# Estimates from a network trained on simulations (not simulated directly)

crystal	symmetry	theory	result
Ga2HfNiO6	R3, No. 146	ML-r²SCAN+U	ab-plane hole mass 7.6 m₀
Au9Ba16Ge2InMg2	R-3m, No. 166	ML-DFT-r2SCAN	Re(ε) at 633 nm -2.6
Ni4Te	P-421c	ML-DFT-r2SCAN	plasmonic quality factor −ε_1/ε_2 at 633 nm 0.21
SnV	Cmcm, No. 63	ML-DFT-r2SCAN	interband ε_2 at 0.75 eV 26.0